Neural-network predictions for real and hypothetical materials (not calculations).

* intermetallic ThZr5Ni2 (Amm2): ML-DFT-r2SCAN shear modulus 29.3 GPa
* La2Pt6SiB (R-3m): ML-DFT-r2SCAN shear modulus 43.9 GPa
* zirconium cobalt boride Zr3Co5B2 (P4/mbm): ML-DFT-r2SCAN shear modulus 107 GPa
* Ca3AlTl6InAg2Te10 (P222_1): ML-DFT-r2SCAN shear modulus 12.6 GPa